Estimates for ideal, clean interfaces

Li₂CeP₂(0001) on a MgPSe₃(0001) substrate by ML-estimated r2SCAN+rVV10 -> work per unit area to separate the interface into two free surfaces 0.35 J/m2
Ta₃Al₂C(100) on a KHgF₃(100) substrate by ML-estimated r2SCAN+rVV10 (remark: this method failed a lab check: work of separation) -> work per unit area to separate the interface into two free surfaces 4.22 J/m2
CuBSe₂(101) on a Cu₂ZnGeS₄(001) substrate by ML-estimated r2SCAN+rVV10 -> work per unit area to separate the interface into two free surfaces 0.76 J/m2
P21/c MoO2(100) on I4/mmm NbGa3(101) by ML-estimated r2SCAN+rVV10 -> work per unit area to separate the interface into two free surfaces 1.95 J/m2
WC(11-20) on a V₃B₂(100) substrate by ML-estimated r2SCAN+rVV10 -> work per unit area to separate the interface into two free surfaces 5.16 J/m2
K(110) on Li3PO4(110) (lithiophosphate structure) by ML-estimated r2SCAN+rVV10 (remark: this method failed a lab check: a work of adhesion's change between two substrates) -> reversible work per unit area to separate the interface into two free surfaces 0.39 J/m2
Pm-3m ScPt(110) on C2/c PrNbO4(22-1) by ML-estimated r2SCAN+rVV10 (remark: this method failed a lab check: work of separation) -> work per unit area to separate the interface into two free surfaces 1.57 J/m2
Rh(001) on an ε-TaN-structured TaN(10−11) substrate by ML-estimated r2SCAN+rVV10 (remark: this method has passed no lab check, and failed one on pairs that react) -> reversible work per unit area to separate the interface into two free surfaces 4.21 J/m2
AgMg(110) on Ta2B(101) (CuAl2 structure) by ML-estimated r2SCAN+rVV10 (remark: this method has passed no lab check, and failed one on pairs that react) -> reversible work per unit area to separate the interface into two free surfaces 2.8 J/m2
β-MoTe₂(001) on a NbSb₂(001) substrate by ML-estimated r2SCAN+rVV10 -> work per unit area to separate the interface into two free surfaces 1.19 J/m2
Sr(111) on a BaO-terminated BaZrO₃(001) substrate by ML-estimated r2SCAN+rVV10 (remark: this method failed a lab check: a work of adhesion's change between two substrates) -> reversible work per unit area to separate the interface into two free surfaces 0.64 J/m2
Ti₂GaN(0001) on a Hf₂Si(211) substrate by ML-estimated r2SCAN+rVV10 -> work per unit area to separate the interface into two free surfaces 4.31 J/m2
V₂GaC(0001) on a MnPS₃(001) substrate by ML-estimated r2SCAN+rVV10 (remark: this method failed a lab check: work of separation) -> work per unit area to separate the interface into two free surfaces 3.16 J/m2
Ru(10-11) on a CoF₂(101) substrate by ML-estimated r2SCAN+rVV10 (remark: this method failed a lab check: work of separation) -> work per unit area to separate the interface into two free surfaces 1.29 J/m2
ZnCr₂O₄(110) on a trigonal La₂O₃(0001) substrate by ML-estimated r2SCAN+rVV10 -> work per unit area to separate the interface into two free surfaces 1.38 J/m2
P21/m TaS3(10-2) on P63/mmc TiSe(10-10) by ML-estimated r2SCAN+rVV10 -> work per unit area to separate the interface into two free surfaces 0.88 J/m2
P6/mmm NbB2(0001) on P63/mmc Tc(10-11) by ML-estimated r2SCAN+rVV10 -> work per unit area to separate the interface into two free surfaces 5.95 J/m2
I41/amd Mg2NF(001) on Pca21 PtGeSe(010) by ML-estimated r2SCAN+rVV10 -> work per unit area to separate the interface into two free surfaces 0.67 J/m2
CdSnP₂(110) on a Na₂HgO₂(110) substrate by ML-estimated r2SCAN+rVV10 -> work per unit area to separate the interface into two free surfaces 0.48 J/m2
LaCu₂(0001) on an AgScSe₂(10-10) substrate by ML-estimated r2SCAN+rVV10 (remark: this method failed a lab check: work of separation) -> work per unit area to separate the interface into two free surfaces 1.71 J/m2
TaB(010) on a PtS₂(0001) substrate by ML-estimated r2SCAN+rVV10 (remark: this method failed a lab check: work of separation) -> work per unit area to separate the interface into two free surfaces 2.96 J/m2
SiC₂N₄(100) on an AgInO₂(01-12) substrate by ML-estimated r2SCAN+rVV10 -> work per unit area to separate the interface into two free surfaces 0.94 J/m2
P63/mmc NiSb(0001) on Pmc21 ScAlN2(010) [wurtzite (10-10)] by ML-estimated r2SCAN+rVV10 (remark: this method failed a lab check: work of separation) -> work per unit area to separate the interface into two free surfaces 2.49 J/m2
In(001) on a Ba₂PCl(0001) substrate by ML-estimated r2SCAN+rVV10 (remark: this method failed a lab check: work of separation) -> work per unit area to separate the interface into two free surfaces 0.35 J/m2
Ca(001) on a tetragonal zirconia-structured ZrO₂(101) substrate by ML-estimated r2SCAN+rVV10 (remark: this method failed a lab check: a work of adhesion's change between two substrates) -> reversible work per unit area to separate the interface into two free surfaces 1.22 J/m2
RbH(100) on a FeGa₃(001) substrate by ML-estimated r2SCAN+rVV10 -> work per unit area to separate the interface into two free surfaces 1.07 J/m2
I4/mmm NbPd3(101) on Fm-3m CaO(100) by ML-estimated r2SCAN+rVV10 (remark: this method failed a lab check: work of separation) -> work per unit area to separate the interface into two free surfaces 1.68 J/m2
TaS₃(10-1) on a VRh₃(110) substrate by ML-estimated r2SCAN+rVV10 -> work per unit area to separate the interface into two free surfaces 2.01 J/m2
R-3 Pd20Te7(11-20) on Pm-3m ScPt3(100) by ML-estimated r2SCAN+rVV10 -> work per unit area to separate the interface into two free surfaces 3.07 J/m2
Cu₃Al(001) on a Cu₂ZnGeS₄(001) substrate by ML-estimated r2SCAN+rVV10 (remark: this method failed a lab check: work of separation) -> work per unit area to separate the interface into two free surfaces 1.12 J/m2
NdPt₂(100) on a Cr₃C₂(001) substrate by ML-estimated r2SCAN+rVV10 -> work per unit area to separate the interface into two free surfaces 3.93 J/m2
ZrMo₂(111) on a SnTe(100) substrate by ML-estimated r2SCAN+rVV10 (remark: this method failed a lab check: work of separation) -> work per unit area to separate the interface into two free surfaces 2.96 J/m2